Estimates, from a fitted model

# ML-estimated atomic volume Ω [Å³ per atom]; ML-estimated heat of formation [eV/atom]; ML-estimated maximum zone-centre phonon frequency [cm⁻¹]; ML-estimated hardness [GPa]
H4AuIn2O2N3 = 12.06 -0.45 2600 2.87
Y4NbAg3P2O15 = 13.07 -2.8 1000 6.5
K2SrAlAs2O9 = 14.78 -2.4 950 4.08
AuH2C3IN2F2 (C2/c, No. 15) = 16.16 -0.26 3000 1.39
SrNaInF6 = 15.00 -3.3 490 1.71
K2AsCl3F2 = 24.3 -1.9 500 0.59
Nb3S10Cl3 (P2_1/m, No. 11) = 22.1 -0.9 530 1.95
Zn2AgHSe2O7 = 13.37 -1.1 1300 2.98
C9H5IBrO2 = 13.49 -0.10 3300 2.05
La3(BO3)Se3 = 20.6 -2.8 1000 4.37
CrP4C4O10 = 15.53 -1.5 1700 5.3
Mg3Nb = 20.1 0.03 290 1.94
CuCd2WO6 = 11.92 -1.6 830 6.3
Rb2FeCl3F2 = 23.7 -2.1 480 1.02
NbHg3 = 19.61 0.07 170 1.52
Ba6Mg7H26 = 13.37 -0.47 1300 3.17